# A fitted model's guesses for real and hypothetical materials (not calculations)

ML-DFT (r2SCAN) run on crystalline NbTaC₂ deposited on amorphous HfSiO₄ (remark: a learned potential made the glass) finished: W_sep (unrelaxed) = 1.18 J m-2
ML-DFT (r2SCAN) run on Pt₃Ca deposited on amorphous HfO₂ (remark: a learned potential made the glass) finished: W_sep (unrelaxed) = 2.40 J m-2